Machine-learning estimates, not calculations

1. monoclinic ZrO2 (P21/c), Mo_Zr-Ti_Zr complex: surrogate HSE06 binding energy of the neutral pair 0.08 eV
2. Hf0.5Zr0.5O2 in hafnia's polar orthorhombic form, with Hf and Zr in alternate (001) planes, nearest-neighbor pair of tungsten replacing a hafnium atom and aluminum replacing a zirconium atom: ML-estimated HSE06 neutral binding energy 2.8 eV
3. wurtzite GaN, Mn_i interstitial beside Y in place of one Ga atom: ML-predicted HSE06 binding energy (positive if they attract) (Y_Ga(0) + Mn_i(+2) → Y_Ga–Mn_i(+2)) 0.23 eV
4. 4H-SiC (P63mc), O substituting for C paired with Sn at a C site: surrogate HSE06 charge-conserving binding energy for O_C(+2) + Sn_C(0) → O_C–Sn_C(+2) 0.62 eV